Properties predicted by machine learning for materials that may not exist (not simulated directly).

ordered Rb0.5Li0.5ZrS2 (space group Cmcm)
functional: ML-HSE06
predicted electronic band gap: 0.0 eV

Cs3NdSb2S6 (space group P-3m1)
functional: ML-HSE06
remark: 4f levels left out
predicted electronic band gap: 2.4 eV

CoTa2S6 (space group P-1)
functional: ML-HSE06
predicted electronic band gap: 0.3 eV

MgGe(PO4)2 (space group C2/m)
functional: ML-HSE06
predicted electronic band gap: 5.9 eV

LiCdAlTe3 (space group P2221)
functional: ML-HSE06
predicted electronic band gap: 2.6 eV

Mg2SnO4 (space group P4122)
functional: ML-DD-r2SCANH with spin-orbit coupling
predicted electronic band gap: 6.5 eV

Cs3IrH6 (space group Fm-3m)
functional: ML-HSE06
predicted electronic band gap: 4.1 eV

Pb2MgHfO6 (space group C2/m)
functional: ML-HSE06
predicted electronic band gap: 2.0 eV

InBrHF (space group P21)
functional: an ML model of an optimally tuned hybrid with spin-orbit coupling
predicted electronic band gap: 3.9 eV

FrK2Rb3Fe6Br24 (space group P21/c)
functional: ML-HSE06
predicted electronic band gap: 2.8 eV

RbAcTe2 (space group R-3m)
functional: ML-HSE06
predicted electronic band gap: 2.5 eV

Zr4As5 (space group P63/mmc)
functional: ML-HSE06
predicted electronic band gap: 0.0 eV

CrSiSe2F (space group P4/mmm)
functional: ML-HSE06
predicted electronic band gap: 0.0 eV

CaBeO2 (space group I-42d)
functional: ML-HSE06
predicted electronic band gap: 6.5 eV

CaBi10O10S6 (space group C2/c)
functional: ML-HSE06
predicted electronic band gap: 1.9 eV

K3ScBi2S6 (space group C2/m)
functional: ML-HSE06
predicted electronic band gap: 2.8 eV